Estimates, from a fitted model

Columns: ML-estimated volume per atom [Å³]; ML-estimated formation enthalpy [eV per atom]
H3C2SBr3O 18.3 -0.19
K2SiSe3 31 -1.16
C4H2O2NCuI 14.7 -0.27
C8H8INO6 11.1 -0.41
K2Cr0.08Mn1.92Si2O7 14.8 -2.66
LaIr12Ga6 15.3 -0.37
Ce0.1Pr0.9AgAs2 22 -0.85
TbH5C5BrLiO4 [P-1] 12.1 -1.05
VCrS2O7 12.6 -1.80
Tb5Lu3Br [P63/mcm] 30 -0.42
Tl4NCl 27 -0.19
La0.98Gd0.02Se [Fm-3m] 28 -2.23
PdVPt 14.2 -0.33
Sr2CaTi4B2O14 11.6 -3.25
Cu3SnH6Li2S4O 13.6 -0.57
Y3Al3FeGe2 19.4 -0.74
Sc2Au5 17.7 -0.70
Ba2La3Be4N7 15.0 -1.26
EuHO2 11.6 -2.60
Sr4PtS6 24 -1.82
Pb2CBr1.9Cl0.1O3 [P4/mbm] 19.8 -1.28
HoTiP 19.0 -1.20
Al5EuCoO10 10.1 -3.25
SbTa3N3Cl9 24 -1.21
LuInO3 [P63/mcm] 13.6 -2.91
Lu3YO6 14.3 -3.91
RbYb3Ir2O9 12.8 -2.37
SrFeH4S2F5 12.9 -1.98
Tl3Cd9GaAs6F12 19.1 -1.46
MgIn10Ru2 23 -0.17
Ca2MnV5BiO17 13.7 -2.50
DyAg3B [Pm-3m] 17.0 -0.19